Compound, Symmetry, Case, Functional, Remark, Result
orthorhombic Mg2BaSe4, Imma, -, ML-r2SCAN+rVV10, -, hole effective mass mp* 0.95 m_e
rhombohedral Pd20Te7(01-12) contact on hexagonal Si3N4(10-10), -, -, ML-r2SCAN+rVV10 with HSE06 band edges, this method failed a lab check, Schottky barrier height for electrons 4.21 eV
RuAl(110) on Ta2O5(100) (B-type pentoxide structure), -, -, ML-r2SCAN+rVV10, this method failed a lab check, ideal work of separation (W_sep) 1.32 J m⁻²
monoclinic CBrN2, P2/m, -, ML-r2SCAN+rVV10, -, estimated band gap Eg 2.84 eV
orthorhombic CuYCaS3, Cmcm, "Cu antisite on the Y site, growth conditions most conducive to defect formation", ML-r2SCAN+rVV10 with HSE06 band edges, further charges may be stable, energy of defect formation with the Fermi level at the gap centre 0.86 eV
CaAuAs, Pban, -, ML-r2SCAN+rVV10, -, incompressibility 72 GPa
ML Bi2Se3 contacted by Bi(01-12), -, -, ML-r2SCAN+rVV10, -, unrelaxed work of adhesion 0.35 J m⁻²
R-3m YOF(0001) on P4/nmm ZrS(001), -, -, ML-r2SCAN+rVV10, this method failed a lab check, separation work 0.56 J m⁻²